| compound | space group | system | method | remark | ionization potential [eV] |
|---|---|---|---|---|---|
| C8H10K2N2Cd | C2/c | (110) surface, from the bulk band edges | ML-HSE06 | - | 6.24 |
| grossite (calcium dialuminate) | - | (111) slab, from the bulk band edges | ML-HSE06 | - | 7.39 |
| hexagonal CaSnSi3O9 | P-6c2, hexagonal | (11-20) slab, from the bulk band edges | ML-r2SCAN | - | 8.42 |
| tetragonal indium oxyfluoride | P4/nmm, tetragonal | (103) slab, from the bulk band edges | ML-HSE06 | - | 8.02 |
| ReO3-type aluminum fluoride | - | (100) slab, from the bulk band edges | ML-HSE06 | - | 12.06 |
| monoclinic BaYCuO3 | P2_1/m, monoclinic | (10-1) slab, from the bulk band edges | ML-HSE06 | - | 3.97 |
| AgIO3 | Pna21 | (010) surface, from the bulk band edges | ML-r2SCAN | - | 6.46 |
| triclinic Sr2DyGe4AsO14 | P-1, triclinic | (001) slab, from the bulk band edges | ML-r2SCAN+rVV10 | 4f levels left out | 6.22 |
| stillwellite-type barium borophosphate | - | (01-12) slab, from the bulk band edges | ML-r2SCAN | - | 7.20 |
| orthorhombic CaMn3O6 | Amm2, orthorhombic | (100) slab, from the bulk band edges | ML-r2SCAN+rVV10 | - | 3.38 |
| AgFeO2 | R-3m | (11-20) surface, from the bulk band edges | ML-r2SCAN+U | - | 5.26 |
| C8H8Cl2CoN2Mo2 | C2/c | (11-1) surface, from the bulk band edges | ML-HSE06 | - | 6.15 |